Estimates for ideal, clean interfaces

crystal & method & remark & work of separation [J/m²] \\
\hline
Pnma Ni2Si(001) on Fd-3m MgIn2S4(100) & surrogate r2SCAN+rVV10 & this method failed a lab check: work of separation & 1.4 \\
film of TiN(001) on orthorhombic perovskite-structured LaInO₃(010) & surrogate r2SCAN+rVV10 & this method failed a lab check: a work of adhesion's change between two substrates & 2.5 \\
I4/mmm Pt₂Si(100)/R3̄m Cs₂O(101̄4) interface & surrogate r2SCAN+rVV10 & this method failed a lab check: work of separation & 0.9 \\
Pm3̄m Pd₃Sn(111)/Fd3̄m CoAl₂O₄(111) interface & surrogate r2SCAN+rVV10 & this method failed a lab check: work of separation & 1.3 \\
Fm3̄m SrF₂(111)/I4̄2d AgInS₂(101) interface & surrogate r2SCAN+rVV10 & - & 0.4 \\
P63/mmc Ho(10-10) on C2/c LuNbO4(010) & surrogate r2SCAN+rVV10 & this method failed a lab check: work of separation & 1.6 \\
I4/mcm Nb₅Si₃(110)/Fm3̄m Rb₂Se(111) interface & surrogate r2SCAN+rVV10 & this method failed a lab check: work of separation & 0.8 \\
Pm-3m Cu3Au(111) on Fm-3m BaF2(111) & surrogate r2SCAN+rVV10 & this method failed a lab check: work of separation & 0.5 \\
Fm3̄m Cu(110)/Fm3̄m LaH₂(111) interface & surrogate r2SCAN+rVV10 & - & 2.2 \\
P4/mbm Mo₃B₂(100)/P6₃/mmc Mg(101̄0) interface & surrogate r2SCAN+rVV10 & - & 2.8 \\
Fm3̄m Co₂MnSi(110)/Fm3̄m CdF₂(110) interface & surrogate r2SCAN+rVV10 & this method failed a lab check: work of separation & 1.3 \\
P-3m1 TiTe2(0001) on Fm-3m Ca(100) & surrogate r2SCAN+rVV10 & - & 1.6 \\
F4̄3m LiZnN(110)/Fm3̄m CeO₂(110) interface & surrogate r2SCAN+rVV10 & - & 1.7 \\
Pm-3m LaPb3(110) on P-6m2 InSe(0001) & surrogate r2SCAN+rVV10 & this method failed a lab check: work of separation & 0.5 \\
R3̄ ZnTiO₃(0001)/P6₃/mmc K₃As(0001) interface & surrogate r2SCAN+rVV10 & - & 1.2 \\
P6₃/mcm Sc₅Si₃(101̄0)/Pm3̄m TbZn(110) interface & surrogate r2SCAN+rVV10 & - & 2.4 \\
Fm3̄m NaBr(110)/Pa3̄ MgTe₂(110) interface & surrogate r2SCAN+rVV10 & - & 0.3 \\
Fddd TiSi₂(111)/Pm3̄m NbIr₃(100) interface & surrogate r2SCAN+rVV10 & - & 5 \\
Fm3̄m Rh(100)/P6₃/mmc Hf(101̄0) interface & surrogate r2SCAN+rVV10 & - & 6.2 \\
Pm3̄m Ni₃Si(100)/Pn3̄m Ag₂O(110) interface & surrogate r2SCAN+rVV10 & this method failed a lab check: work of separation & 3 \\
Fm3̄m YSe(100)/P4₂/mnm CoGa₃(001) interface & surrogate r2SCAN+rVV10 & - & 1.9 \\
Imm2 Cu₂SnTe₃(010)/Pnnm PtGe₂(101) interface & surrogate r2SCAN+rVV10 & - & 0.9 \\
Ccce AuSn₄(010)/P4̄m2 InGaSb₂(001) [zincblende (100)] interface & surrogate r2SCAN+rVV10 & this method failed a lab check: work of separation & 1.1 \\
Cmcm Fe₃Al₂Si₄(010)/Fm3̄m AcH₂(111) interface & surrogate r2SCAN+rVV10 & - & 1.9 \\
F4̄3m LiAlSi(100)/Pm3̄m BaSnO₃(110) interface & surrogate r2SCAN+rVV10 & - & 2.9 \\
Cmc21 Sr2Nb2O7(010) on Pm-3m Ca3SnO(110) & surrogate r2SCAN+rVV10 & - & 1.2 \\
Pnma MgB₄(001)/P2/c GdTaO₄(010) interface & surrogate r2SCAN+rVV10 & - & 1.6 \\
Pnma PtSi(100)/Cmcm NbB(001) interface & surrogate r2SCAN+rVV10 & - & 3.7 \\
Pm3̄m MgPd(111)/P6₃/mmc ZrNi₃(0001) interface & surrogate r2SCAN+rVV10 & - & 3.2 \\
Pm3̄m BaMoO₃(110)/Pnnm Bi₂O₂S(110) interface & surrogate r2SCAN+rVV10 & this method failed a lab check: work of separation & 0.6 \\
Fm3̄m PtSn₂(111)/I4/mcm V₅Si₃(101) interface & surrogate r2SCAN+rVV10 & - & 2.4 \\
Fm3̄m Th(100)/Pca2₁ ZrO₂(110) interface & surrogate r2SCAN+rVV10 & this method failed a lab check: work of separation & 1.9 \\